Estimated by a model fitted to DFT

estimated DFT-HSE06 predicts that Ba on Ga's site next to Li on Ga's site in β-Ga2O3 [C2/m] has an E_b (Ba_Ga^0 + Li_Ga^+ ⇌ (Ba_Ga–Li_Ga)^+, energy cost of separating the pair) of 2.33 eV.